# Predictions of a model fitted to DFT for known or invented materials (not simulated directly)

CoKCs2H6 (space group Fm-3m); ML-r2SCAN with spin–orbit coupling; spin splitting of the valence band: 0.00 meV
K4In4P3H4N (space group P3m1); ML-r²SCAN; m_e* (∥ ab): 0.181 m_0